# A fitted model's guesses

Pd(111)/Sc2O3(110) by ML-r²SCAN+rVV10 with HSE06 band edges => electron injection barrier 3.0 eV
La(111)/Mg-ended KMgF3(001) by ML-r²SCAN+rVV10 with HSE06 band edges => electron injection barrier 2.6 eV
Os(0001)/ZnWO4(010) by ML-r²SCAN+rVV10 with HSE06 band edges => electron injection barrier 0.6 eV
Nb(110)/rutile-structured GeO2(101) by ML-r²SCAN+rVV10 with HSE06 band edges => electron injection barrier 0.4 eV
Sb(0001)/YTaO4(−111) by ML-r²SCAN+rVV10 with HSE06 band edges => electron injection barrier 2.0 eV
Sn(100) on ScN(001) (rock salt structure) by ML-r²SCAN+rVV10 with HSE06 band edges => electron injection barrier -0.3 eV
Pt(001)/brookite-structured TiO2(001) by ML-r²SCAN+rVV10 with HSE06 band edges => electron injection barrier 1.1 eV
Ag(001)/MgWO4(−111) by ML-r²SCAN+rVV10 with HSE06 band edges => electron injection barrier 0.5 eV
NiAl(110)/Y2SiO5(−111) by ML-r²SCAN+rVV10 with HSE06 band edges => electron injection barrier 2.7 eV
Cu(111)/PbF2(111) by ML-r²SCAN+rVV10 with HSE06 band edges => electron injection barrier 2.3 eV
Pd(111)/LaOCl(001) by ML-r²SCAN+rVV10 with HSE06 band edges => electron injection barrier 2.2 eV
Mo(110)/LaScO3(001) by ML-r²SCAN+rVV10 with HSE06 band edges => electron injection barrier 1.7 eV
V(110)/Hf-ended SrHfO3(101) by ML-r²SCAN+rVV10 with HSE06 band edges => electron injection barrier 1.7 eV
TiAl(101)/La2SiO5(100) by ML-r²SCAN+rVV10 with HSE06 band edges => electron injection barrier 1.8 eV
CuAu(101)/polar orthorhombic hafnia-structured HfO2(210) by ML-r²SCAN+rVV10 with HSE06 band edges => electron injection barrier 3.0 eV
TiAl(101) on Na2O(111) (antifluorite structure) by ML-r²SCAN+rVV10 with HSE06 band edges => electron injection barrier 2.4 eV